formula & method & remark & Schottky barrier height for electrons [eV] \\
\hline
ScAl₃(110) deposited on Bi₂O₂Se(103) & ML-r2SCAN+rVV10 with HSE06 band edges & this method failed a lab check & -0.6 \\
Pt₃Si(110) deposited on CrBr₃(0001) & ML-r2SCAN+rVV10 with HSE06 band edges & this method failed a lab check & 0.8 \\
Ti₃O(10-10) deposited on WSe₂(0001) & ML-r2SCAN+rVV10 with HSE06 band edges & this method failed a lab check & 0.5 \\
TaB₂(0001) deposited on hexagonal GaN(10-10), fit 3 & ML-r2SCAN+rVV10 with HSE06 band edges & this method failed a lab check & 0.9 \\
Ga(100) deposited on hexagonal BN(0001), fit 2 & ML-r2SCAN+rVV10 with HSE06 band edges & this method failed a lab check & 2.9 \\
Pm-3n Nb3Sn(110) on Pnma NdBO3(100), fit 2 & ML-r2SCAN+rVV10 with HSE06 band edges & this method failed a lab check; 4f levels left out & 2.0 \\
Im-3m Fe(100) on I4/mmm Sr2ZnN2(001) & ML-r2SCAN+rVV10 with HSE06 band edges & this method failed a lab check & 0.4 \\
Ba₃SnO(111) deposited on ZnAs(001), fit 3 & ML-r2SCAN+rVV10 with HSE06 band edges & this method failed a lab check & 0.6 \\